Estimates, from a fitted model

Columns: ML-estimated band-gap energy [electron-volts]; ML-estimated polycrystalline bulk modulus [GPa]
Al0.68Ga0.32N [F-43m] | 4.9, 205
CuSiTe$_3$ | 0.8, 31.8
Ga$_{0.98}$Al$_{0.02}$N | 3.4, 202
BrErO$_6$PbTe$_2$ | 3.2, 47.1
ClSbSe | 2.0, 25.5
K$_{0.8}$Cs$_{0.2}$Ba$_2$Nb$_3$O$_{10}$ | 3.3, 97
CsGa4FeSe2O12 | 3.0, 62
Ba$_2$GaNdO$_5$ [P2$_1$] | 4.7, 98
NaSm$_{0.6}$Nd$_{2.4}$GeS$_7$ [P6$_3$] | 2.6, 62
Dy$_2$O$_{1.8}$S$_{1.2}$ | 4.2, 123
KSi2As3 | 1.3, 28.9
NaPS$_4$Sr | 3.8, 29.2
ZrBr$_{0.95}$Cl$_{0.05}$N | 2.6, 38.6
CoNbO$_6$Sr$_2$ | 1.8, 164
AlAuTe$_3$Zn | 1.4, 48.1
Cr0.94V0.06SbO4 | 2.6, 190
Br$_2$C$_4$K$_2$PtS$_4$ | 2.5, 12.7
DyO$_4$Sb | 4.2, 162
S$_7$Si$_4$Sn | 2.4, 23.0
InLiO$_7$P$_2$ | 5.5, 76
B$_3$O$_9$Sr$_3$Yb | 3.9, 96
Cr$_3$FeNb$_5$O$_{18}$ | 2.0, 180
Ge$_{0.9}$Si$_{0.1}$C | 2.6, 192
Ce₃AsS₅Br₂ | 2.3, 45.5
Fe$_{1.37}$Si$_{1.63}$O$_4$ | 3.5, 95
Cu0.6305Sb0.0195Ga0.62Ge0.385S2 | 2.3, 60
Ba$_{0.6}$Sr$_{2.4}$YbHoO$_6$ [R$\bar{3}$c] | 3.9, 105
CsIn$_5$Mg$_4$Te$_{12}$ | 1.7, 21.3
Gd0.04La0.96NiB3O7 | 4.4, 169
CoO$_6$PrSc$_2$ | 2.3, 181
RbTiCdFO3 | 3.9, 84
La$_{0.49}$Bi$_{1.51}$S$_3$ | 0.9, 49.0